## tetragonal Ga4BiBO9 in I4/m
ML-r²SCAN results
average linear thermal expansivity at T = 300 K: 7 10⁻⁶/K

## orthorhombic Hf3AlN5 in Cmm2
ML-r2SCANh results
static dielectric constant: 28